Estimates, from a fitted model

For each compound: ML-estimated band gap [electron volts]; ML-estimated highest phonon frequency [cm⁻¹]
BaAlCuS3, 2.94 441
Ga0.95In0.05Se, 2.03 310
LuZnS2, 2.76 342
Y2AsCoO6, 2.48 737
Y4Bi3N10, 1.04 828
Ge4Se2O (R-3m), 1.30 610
In0.9Ga0.3As0.7P0.1, 0.49 299
Ge4O3Se, 1.84 572
LiH3Se1.9Mo0.1O6, 4.27 2023
MnF4, 2.61 692
Cs3Ga3Ge7Te20, 0.92 280
Li2EuSnS4, 2.25 387
V2Eu2Ir2S11, 0.84 407
Sr3.44Ba0.56GaB10H7O24, 5.75 2409
Cs3Re3Se4I4, 1.43 296
CdGeCu2O4, 1.54 756
SrPd(IO3)4, 1.91 830
Y4Ti2AlVO14, 2.89 852
ZnAgVS4, 1.17 449
CsInSn2O6 (R-3m), 3.25 756
Cd2Bi2O7, 1.90 654
Cu2PbO4, 1.17 632
Ba2TaHoO6, 4.48 816
Rb2SiBr5.42I0.58 (Fm-3m), 3.00 398